Estimated by a model fitted to DFT

According to estimated DFT-HSE06, As on O's site next to Mo on Hf's site in monoclinic HfO2 in P21/c has a pair binding energy for Fermi level at the host's own trapped hole's level (energy cost of separating the pair) of -3.3 eV. According to ML-estimated DFT-HSE06, the Zr–vacancy complex (Zr_C–V_C) in 3C-SiC in #216 has a pair binding energy for (Zr_C-V_C)[0] formed from Zr_C[0] + V_C[0] (energy cost of separating the pair) of 2.42 eV. According to estimated DFT-HSE06, the Si–N complex (Si_Zr–N_i) in ordered Hf0.5Zr0.5O2 in #7 (ordered alloy) has a pair binding energy for (Si_Zr-N_i)[+5] formed from Si_Zr[0] + N_i[+5] (energy cost of separating the pair) of 2.75 eV. At the estimated DFT-HSE06 level, Mg on Al's site next to Sb on Al's site in rhombohedral LaAlO3 in R-3c shows a pair binding energy for Fermi level in the middle of the gap (energy cost of separating the pair) of 0.39 eV. According to surrogate DFT-HSE06, a substitutional O impurity at the S site complexed with a vanadium interstitial in zinc-blende ZnS has a pair binding energy for neutral defects (energy cost of separating the pair) of 0.55 eV. At the ML-DFT-HSE06 level, the Mg–Se complex (Mg_Ga–Se_P) in zinc-blende GaP in #216 shows a pair binding energy for Fermi level at the conduction band minimum (energy cost of separating the pair) of 0.67 eV. According to ML-DFT-HSE06, Al on Si's site next to Lu on Si's site in beta-Si3N4 in P63/m has a pair binding energy for (Al_Si-Lu_Si)[-1] formed from Al_Si[-1] + Lu_Si[0] (energy cost of separating the pair) of 0.24 eV. At the estimated DFT-HSE06 level, Hf on In's site next to Re on In's site in bixbyite In2O3 in Ia-3 shows a pair binding energy for neutral defects (energy cost of separating the pair) of -0.17 eV. According to ML-DFT-HSE06, the Cu–Nb complex (Cu_La–Nb_La) in hexagonal La2O3 has a pair binding energy for (Cu_La-Nb_La)[-1] formed from Cu_La[-2] + Nb_La[+1] (energy cost of separating the pair) of 0.67 eV. According to ML-estimated DFT-HSE06, the Ca–vacancy complex (Ca_Cu–V_O) in cuprite (Cu2O) has a pair binding energy for Fermi level at the valence band maximum (energy cost of separating the pair) of 0.07 eV. At the ML-predicted DFT-HSE06 level, the Co–Cu complex (Co_i–Cu_i) in diamond cubic Si in #227 shows a pair binding energy for (Co_i-Cu_i)[+2] formed from Co_i[+1] + Cu_i[+1] (energy cost of separating the pair) of -0.18 eV. According to estimated DFT-HSE06, the C–F complex (C_O–F_O) in theta-Al2O3 has a pair binding energy for (C_O-F_O)[+1] formed from C_O[0] + F_O[+1] (energy cost of separating the pair) of 0.14 eV. According to ML-predicted DFT-HSE06, the Be–Li complex (Be_Zn–Li_Zn) in zincite (ZnO) has a pair binding energy for (Be_Zn-Li_Zn)[0] formed from Be_Zn[0] + Li_Zn[0] (energy cost of separating the pair) of 0.52 eV. According to ML-DFT-HSE06, the Ca–Nb complex (Ca_B–Nb_B) in cubic BAs has a pair binding energy for neutral defects (energy cost of separating the pair) of 1.27 eV. At the surrogate DFT-HSE06 level, the Cd–O complex (Cd_Ga–O_i) in α-GaN shows a pair binding energy for (Cd_Ga-O_i)[-3] formed from Cd_Ga[-1] + O_i[-2] (energy cost of separating the pair) of -0.78 eV. According to estimated DFT-HSE06, Cd on Ce's site next to K on Ce's site in ceria (CeO2) in Fm-3m has a pair binding energy for neutral defects (energy cost of separating the pair) of 1.24 eV. According to ML-DFT-HSE06, the As–Nb complex (As_Zr–Nb_Zr) in m-ZrO2 has a pair binding energy for (As_Zr-Nb_Zr)[-1] formed from As_Zr[-1] + Nb_Zr[0] (energy cost of separating the pair) of 0.11 eV. At the ML-predicted DFT-HSE06 level, the Ga–N complex (Ga_C–N_C) in diamond (C) shows a pair binding energy for (Ga_C-N_C)[-2] formed from Ga_C[-1] + N_C[-1] (energy cost of separating the pair) of 1.02 eV. At the ML-predicted DFT-HSE06 level, the Mn–N complex (Mn_Sc–N_O) in C-type Sc2O3 shows a pair binding energy for (Mn_Sc-N_O)[0] formed from Mn_Sc[0] + N_O[0] (energy cost of separating the pair) of 0.98 eV. According to ML-DFT-HSE06, the Ge–O complex (Ge_W–O_S) in tungstenite (WS2) in #194 has a pair binding energy for Fermi level in the middle of the gap (energy cost of separating the pair) of 0.17 eV. According to surrogate DFT-HSE06, the B–Zr complex (B_Be–Zr_Be) in wurtzite BeO in #186 has a pair binding energy for (B_Be-Zr_Be)[-1] formed from B_Be[-1] + Zr_Be[0] (energy cost of separating the pair) of 2.11 eV. According to surrogate DFT-HSE06, the Li–Mn complex (Li_i–Mn_i) in diamond-cubic Ge has a pair binding energy for (Li_i-Mn_i)[+1] formed from Li_i[+1] + Mn_i[0] (energy cost of separating the pair) of 0.3 eV. According to surrogate DFT-HSE06, the Ge–Y complex (Ge_In–Y_In) in zinc-blende InP has a pair binding energy for Fermi level at the conduction band minimum (energy cost of separating the pair) of 0.05 eV. According to ML-predicted DFT-HSE06, Br on N's site next to Hf on B's site in BN in F-43m has a pair binding energy for (Br_N-Hf_B)[-1] formed from Br_N[0] + Hf_B[-1] (energy cost of separating the pair) of 1.99 eV. At the ML-predicted DFT-HSE06 level, the Li–Se complex (Li_Al–Se_N) in 2H-AlN shows a pair binding energy for (Li_Al-Se_N)[+2] formed from Li_Al[+1] + Se_N[+1] (energy cost of separating the pair) of 2.94 eV. At the ML-DFT-HSE06 level, the Fe–Ta complex (Fe_Ti–Ta_Ti) in antiferrodistortive SrTiO3 shows a pair binding energy for (Fe_Ti-Ta_Ti)[-1] formed from Fe_Ti[-2] + Ta_Ti[+1] (energy cost of separating the pair) of 0.05 eV. According to estimated DFT-HSE06, the C–Nb complex (C_Ga–Nb_Ga) in beta-Ga2O3 has a pair binding energy for Fermi level at the conduction band minimum (energy cost of separating the pair) of 0.56 eV. At the ML-estimated DFT-HSE06 level, the H–Na complex (H_i–Na_i) in 2H-WSe2 in #194 shows a pair binding energy for (H_i-Na_i)[+2] formed from H_i[+1] + Na_i[+1] (energy cost of separating the pair) of -0.35 eV. At the estimated DFT-HSE06 level, Mo on S's site next to Re on Mo's site in 2H-MoS2 in P63/mmc shows a pair binding energy for (Mo_S-Re_Mo)[+1] formed from Mo_S[0] + Re_Mo[+1] (energy cost of separating the pair) of 0.27 eV. At the surrogate DFT-HSE06 level, the Cu–Cr complex (Cu_Ga–Cr_i) in zinc-blende GaAs shows a pair binding energy for (Cu_Ga-Cr_i)[-1] formed from Cu_Ga[-2] + Cr_i[+1] (energy cost of separating the pair) of 0.99 eV. According to ML-estimated DFT-HSE06, the Nb–vacancy complex (Nb_In–V_Zn) in InGaZnO4 in #10 (ordered alloy) has a pair binding energy for (Nb_In-V_Zn)[+1] formed from Nb_In[+2] + V_Zn[-1] (energy cost of separating the pair) of 1.08 eV. At the ML-predicted DFT-HSE06 level, N on O's site next to interstitial Si in α-quartz SiO2 in P3221 shows a pair binding energy for (N_O-Si_i)[+1] formed from N_O[-1] + Si_i[+2] (energy cost of separating the pair) of 4.51 eV.